The numbers that follow are not calculations or measurements: all are machine-learned estimates of what the specified method would give. Some random noise has been added.

Here the stepwise interstitial binding energy for one Mn atom in an interstitial position attached to the PV cluster in Si (remark: all defects neutral) is given by ML-estimated HSE06 as about 3.9 eV.
The relaxed work of adhesion obtained with ML-estimated r2SCAN+rVV10 for a film of Bi(0001) on fluorite-type NiSi2(110) with Cl at an areal density of 7.3 nm^-2 at the interface (remark: this method has passed no lab check, and failed one on pairs that react) is about 0.32 J/m².
The ML-estimated r2SCAN prediction for the interfacial work of separation (both surfaces relaxed, impurity retained by the one that binds it more strongly) of an interface holding 9.3 atoms of C per square nanometre between Y(0001) and HfC(001) (rock salt structure) (remark: not checked against measurements) is 1.81 J/m2.
Density functional theory with ML-estimated r2SCAN+rVV10 puts the relaxed work of separation for an interface holding 2.11 ML of N between Sb(0001) and Ta-ended Ta2N(10-11) (ε-Fe2N structure) (remark: this method has passed no lab check, and failed one on pairs that react) at 0.36 J/m².
The short answer is that the ML-estimated HSE06 binding energy (separated minus paired, all defects neutral) for Bi at a site normally held by O next to an extra S atom between lattice sites in θ-Al2O3 is 0.6 eV.
The segregation energy per atom (most stable interface position minus a position inside the semiconductor) obtained with ML-estimated r2SCAN for one N atom in place of a host Si atom at the interface of SiGe(001) with an overlayer of HfMo2 (remark: an idealized interface) is -2.33 eV.
As for TiN(001)/Ti-ended Ti3SiC2(0001) (312 MAX structure) with a sheet density of 6.2e14 C atoms per cm² between film and substrate (remark: not checked against measurements), the relaxed separation work with ML-estimated r2SCAN comes out at about 1.69 J/m2.
In this work, the neutral-pair binding energy for the nearest-neighbour pair of one S atom in place of a host As atom and Sb at a site normally held by As in AlAs (F-43m) at the ML-estimated HSE06 level is about 0.6 eV.
The binding energy (energy released when two neutral defects form a neutral pair) for the first-neighbour pair formed by substitutional Te on the N site and substitutional As on the N site in AlN (P63mc), according to ML-estimated HSE06, is 0.35 eV.
